Predictions of a model fitted to DFT for real and hypothetical materials

ML-r2SCAN+D4 predicts that Si₃Te₂S₂ (#123) has a formation energy from the elements of -0.03 eV atom⁻¹. ML-DFT (r2SCAN) predicts that Hf₂Co₂Ge₆MoRu (#164) has a formation energy from the elements of -0.31 eV atom⁻¹. ML-DFT (r2SCAN) gives Ni₄CuZn₃ (#225) a formation energy from the elements of -0.17 eV atom⁻¹. ML-r2SCAN0 predicts that SrMgO₂ (#152) has a formation energy from the elements of -2.92 eV atom⁻¹. ML-DFT (r2SCAN) gives NbCrP (P-62m) a formation energy from the elements of -0.74 eV atom⁻¹. ML-rev-vdW-DF2 gives MgWAg₂ (#10) a formation energy from the elements of 0.06 eV atom⁻¹. ML-r2SCAN+rVV10 gives SrEuZnS₃ (#63) a formation energy from the elements of -1.94 eV atom⁻¹. ML-r2SCAN+rVV10 predicts that Cu2Mn2NbSe6 (P-421m) has a formation energy from the elements of -0.64 eV atom⁻¹. ML-r2SCAN+rVV10 gives Ba₄Sr₄InBi₅ (#81) a formation energy from the elements of -1.08 eV atom⁻¹. ML-r2SCAN+U gives CaMnTeO₆ (#163) a formation energy from the elements of -2.06 eV atom⁻¹. ML-DFT (r2SCAN) gives Sc2Mn3Ga3SiIr5 (P2/m) a formation energy from the elements of -0.71 eV atom⁻¹. ML-DFT (r2SCAN) gives Th₃N₄ (#55) a formation energy from the elements of -1.81 eV atom⁻¹. ML-DFT-PBEsol gives Ho₃V₃Cd₂Hg (#11) a formation energy from the elements of -0.07 eV atom⁻¹. ML-r2SCAN+rVV10 predicts that Sr₃Sb₂O (#63) has a formation energy from the elements of -1.75 eV atom⁻¹. ML-DFT (r2SCAN) predicts that ZnCrN₂ (#122) has a formation energy from the elements of -0.38 eV atom⁻¹. ML-DFT (r2SCAN) predicts that CsTl₂CdF₅ (#71) has a formation energy from the elements of -2.31 eV atom⁻¹.